Throughout this document, values are a machine-learned model's estimates of what the named functional would produce, not calculations or measurements. Some random noise has been added.

The ML-predicted HSE06 hybrid DFT result for the pairing energy for neutral pair from neutral constituents (energy cost of separating the pair) of a Cu-for-Al substitution paired with a Fe-for-Al substitution in alpha-alumina is 0.6 eV.
ML-predicted r2SCAN meta-GGA segregation energy (negative when the best interface site is more stable than a site inside the semiconductor) for an interstitial Mo atom at the interface between a-Ba0.8La0.2O1.1 and Si(001) (remark: an idealized interface; a learned potential made the glass): about -0.9 eV.
Going by ML-predicted HSE06 hybrid DFT, the binding energy (positive if they attract) (between neutral defects) for a complex of a silver atom occupying a beryllium lattice site and interstitial sulfur in wurtzite BeO should be about 2.50 eV.
Evaluating the energy of segregation (dopant at the optimal interface site minus dopant in the semiconductor) for an extra Zr atom between lattice sites at the Bi (arsenic type)/Si(001) interface (remark: an idealized interface) with ML-predicted r2SCAN meta-GGA gives -0.9 eV.
The ML-predicted HSE06 hybrid DFT functional places the complex binding energy for neutral pair from neutral constituents (energy cost of separating the pair) for the Al$_{i}$-Hf$_{i}$ associate in hexagonal La$_2$O$_3$ at -0.2 eV.
[ML-predicted HSE06 hybrid DFT] The binding energy (neutral pair from neutral constituents, isolated defects minus complex) for B on Ge's site next to interstitial S in zinc-blende SiGe (F-43m, an ordered alloy) is 0.7 eV.
For the segregation energy (minimum dopant energy over interface sites minus its energy within the semiconductor) for a substitutional Mg atom at the interface of a-Zr0.9Y0.1O1.95 on Si(001) (remark: an idealized interface; a learned potential made the glass), the ML-predicted r2SCAN meta-GGA value is about -1.74 eV.
